Surrogate-model predictions for possibly hypothetical materials (not calculations):

We ran ML-r²SCAN+U on NbHgMg₂O₆ (R3, no. 146) and found that its highest zone-centre LO frequency is 739 1/cm.